Predictions of a model fitted to DFT for materials that may not exist (not simulated directly):

C26H28Cl2N4O2RuS2 [C2]; ML-r2SCAN+rVV10; effective mass of electrons 9.5 m0